Estimates for ideal, clean interfaces

orthorhombic Cs2P3(111) on top of tetragonal magnesium fluoride (110) | ML-r2SCAN+rVV10 | ideal work of separation (W_sep): 0.44 J m⁻²
tetragonal niobium tetratelluride (110) on top of trigonal silicon ditelluride (0001) | ML-r2SCAN+rVV10 | ideal work of separation (W_sep): 0.25 J m⁻²